Machine-learning estimates for real and hypothetical materials (not simulated directly)

Q: What does ML-r2SCAN meta-GGA give for amorphous Zr72Mg28 oxide (remark: a learned potential made the glass)?
A: The static dielectric constant is 21.1.

Q: What does ML-r²SCAN with HSE06 band edges give for RhSi on β-Ga2O3(-201) (remark: this method failed a lab check)?
A: The electron barrier height is 0.10 eV.

Q: What does ML-RPBE give for the (20-21) facet of TaSn2 (#180)?
A: The ΔE_O (RPBE) is -1.49 eV.

Task: estimate the ML-r²SCAN+rVV10 result for a-Ge0.1Te0.57S0.33 (remark: a learned potential made the glass).
Answer: mass density 4.65 g cm⁻³

Q: What does ML-r²SCAN+rVV10 with HSE06 band edges give for Ti3C2Cl2/ML Sb2Te3 (remark: this method failed a lab check)?
A: The electron barrier height is 0.16 eV.

Task: estimate the ML-GGA-PBEsol result for Sc5Sn4Si10 (#127).
Answer: ρ(300 K) 37.0 uOhm cm

Q: What does ML-r2SCAN meta-GGA give for K2CaO2 (#14)?
A: The optical dielectric constant calculated with r2SCAN is 2.84.

Task: estimate the ML-r²SCAN with HSE06's shift result for a-Ti0.51Si0.27Hf0.22O2 (remark: a learned potential made the glass; this method failed a lab check).
Answer: estimated Tauc band gap 4.30 eV

Task: estimate the ML-r²SCAN+rVV10 result for P-3m1 SrZn2P2(0001) on Fm-3m SrSe(100) (remark: this method failed a lab check).
Answer: work per unit area to separate the interface into two free surfaces 0.64 J/m²

Task: estimate the ML-RPBE result for the (301) surface of TmRh4Ge2 (Pnma).
Answer: ΔE_H (RPBE) -0.76 eV

Q: What does ML-r2SCAN meta-GGA give for TiPoO4 (#4)?
A: The optical dielectric constant calculated with r2SCAN is 6.25.

Task: estimate the ML-HSE06 hybrid DFT result for the (210) facet of SrLi2Ge2O7 (#7) (from the bulk band edges).
Answer: valence band maximum below the vacuum level 7.66 eV

Task: estimate the ML-r²SCAN+rVV10 with HSE06 band edges result for the rhombohedral Bi2Se3(0001)/λ-LaBO3(011) interface.
Answer: valence-band offset (film minus the substrate) 0.29 eV

Task: estimate the ML-r²SCAN+rVV10 result for BeCdTe2 (#8).
Answer: hole effective mass 0.48 m0

Task: estimate the ML-r²SCAN+rVV10 on a learned potential's paths result for Zn migration by the vacancy mechanism in ZnInPSe (R3m) (charge: 2, path: the easiest).
Answer: migration barrier E_m 1.24 eV

Task: estimate the ML-r²SCAN+rVV10 with HSE06 band edges result for tetragonal Sn(100) deposited on wolframite-type ZnWO4(010) (remark: this method failed a lab check).
Answer: electron barrier height 0.54 eV